Predictions of a model fitted to DFT for possibly hypothetical materials (not first-principles results)

Crystal & Space group & Functional & Static dielectric constant κ \\
\hline
Zr4Be3Co2Hg3S14 & Pna21 & ML-r²SCANh & 16.4 \\
Zn4InBiTe4Se3 & Cmc21 & ML-r²SCAN and r²SCAN+rVV10 & 15.0 \\
triclinic In2Ga5Sb3Te3As4 & P-1 & ML-r²SCANh & 14.1 \\
orthorhombic Ag3NbO4 & Imm2 & ML-r2SCAN meta-GGA & 13.0 \\
Sr2SnGeO6 & I4/m & ML-r2SCAN meta-GGA & 18.4 \\
MgSnTe2 & P63mc & ML-r2SCAN meta-GGA & 35.8 \\
orthorhombic NaInO & Cmcm & ML-r²SCAN+U and HSE06 & 11.9 \\
BaSO3(SeO3) & P21/c & ML-r2SCAN meta-GGA & 8.5 \\